Throughout this document, values are a machine-learned model's estimates of what the named functional would produce, not calculations or measurements. Some random noise has been added.

Our estimated r²SCAN estimate of the relaxed work of separation for the Pd(111)/SrSnO3(001) interface after the addition of a sheet density of 9.8e14 nitrogen atoms per cm² (remark: not checked against measurements) is about 0.0 J m⁻².
Result for substitutional nitrogen at the junction of NiP3 and Si(110) (remark: an idealized interface), estimated r²SCAN level, segregation energy (best interface site versus semiconductor bulk, negative values favour pile-up): -1.5 eV.
What does estimated HSE give for the association energy (neutral defects, positive = bound) of the ruthenium–gold complex (Ru_{Ge}–Au_{Si}) in zinc-blende SiGe (an ordered alloy)? about 0.4 eV.
The short answer is that the estimated r²SCAN dopant segregation energy (best interface site relative to the semiconductor interior, negative if the interface is preferred) for one titanium atom in an interstitial position at the interface that Si(110) forms with Al (remark: an idealized interface) is -2.2 eV.
For the interfacial work of separation (both surfaces relaxed, impurity retained by the one that binds it more strongly) of an overlayer of Ir(001) on LiTaO3(10-10) with an amount of chlorine equivalent to 0.30 ML at the buried interface (remark: this method failed a lab check: a work of adhesion's change between two substrates), estimated r²SCAN+rVV10 yields 0.2 J m⁻².
Within estimated r²SCAN, the minimum segregation energy (interface minus semiconductor interior, at the most favourable site) for the Li_i defect at the Ag/Ge(001) interface (remark: an idealized interface) comes to -0.8 eV.
The estimated r²SCAN number for the segregation energy (energy change on moving the dopant from inside the semiconductor to its most stable interface site) of an extra copper atom between lattice sites at an interface site in the amorphous Mg0.8Al0.2O1.1/Si(001) stack (remark: an idealized interface; a learned potential made the glass) is 0.07 eV.
